KNa2Ga2BH4O8 in No. 15 / ML-r²SCANh / ε_∞: 2.39
Bi6WO12 in No. 148 / ML-r2SCAN meta-GGA / optical dielectric constant calculated with r2SCAN: 5.99
Mg3Sb2O6 in No. 55 / ML-r2SCAN meta-GGA / ε_∞: 3.89
InAl2P3 in No. 9 / ML-r2SCAN meta-GGA / optical dielectric constant calculated with r2SCAN: 8.1
Li2Sn7S8 in Cmcm / ML-HSE06 hybrid DFT / ε_∞: 11.9
NaNbSb2O6 in No. 205 / ML-HSE06 hybrid DFT / ε_∞: 4.49
TlPbCuSiO4 in P21/c / ML-r²SCAN+U and HSE06 / ε_∞: 4.22
SrCa3PbO9 in No. 148 / ML-r2SCAN meta-GGA / optical dielectric constant calculated with r2SCAN: 3.73
N6H8CoO4 in No. 15 / ML-r²SCAN+rVV10 and HSE06 / ε_∞: 2.80
InSiBiAsSe6 in No. 162 / ML-r2SCAN meta-GGA / optical dielectric constant calculated with r2SCAN: 10.9
In3Cu3Si6Te3As14 in No. 13 / ML-r2SCAN meta-GGA / optical dielectric constant calculated with r2SCAN: 13.8
Ba4Zr3TiO12 in No. 160 / ML-HSE06 hybrid DFT / ε_∞: 4.38
Y4Be3O9 in No. 146 / ML-r2SCAN meta-GGA / ε_∞: 3.54
Mg2ZnTeO6 in No. 33 / ML-HSE06 hybrid DFT / ε_∞: 3.31
Fe3O2F4 in No. 65 / ML-PBEsol+U / ε_∞: 4.57
ZnScGaO4 in No. 10 / ML-r2SCAN meta-GGA / optical dielectric constant calculated with r2SCAN: 4.02
Li9Sc3Te3As34 in Pnma / ML-HSE06 hybrid DFT / ε_∞: 10.4
SrAl5Te4Se6 in P-1 / ML-r²SCAN and r²SCAN+rVV10 / ε_∞: 6.59
NaLiZnP2O7 in No. 20 / ML-HSE06 hybrid DFT / ε_∞: 2.37
GeAs14O23 in No. 1 / ML-HSE06 hybrid DFT / ε_∞: 3.46
Na6Sr3Cu6Ge2O20 in No. 88 / ML-r2SCAN meta-GGA / optical dielectric constant calculated with r2SCAN: 5.83
Ag2AlPO4 in No. 164 / ML-HSE06 hybrid DFT / ε_∞: 4.88
Li2MnGeSe4 in No. 31 / ML-r²SCAN and r²SCAN+rVV10 / ε_∞: 5.36
Sr4Al6MoO16 in No. 119 / ML-r2SCAN meta-GGA / ε_∞: 2.68
La2Na2O2TeS in P4mm / ML-HSE06 hybrid DFT / ε_∞: 4.80
Cs6Pb3SnTe in No. 9 / ML-r2SCAN meta-GGA / optical dielectric constant calculated with r2SCAN: 7.02
In2Te2O in Cc / ML-r²SCAN and r²SCAN+rVV10 / ε_∞: 7.91
SrZr(PO4)2 in P-1 / ML-r2SCAN meta-GGA / ε_∞: 3.05
Pd2Sc2O7 in No. 227 / ML-r2SCAN meta-GGA / ε_∞: 8.2
AgSb2CuF2Se2 in No. 115 / ML-HSE06 hybrid DFT / ε_∞: 10.0
Sr23PbHf4O32 in Pm / ML-r2SCAN meta-GGA / optical dielectric constant calculated with r2SCAN: 3.64
Ca3GaS4Cl in No. 62 / ML-r²SCAN and r²SCAN+rVV10 / ε_∞: 4.44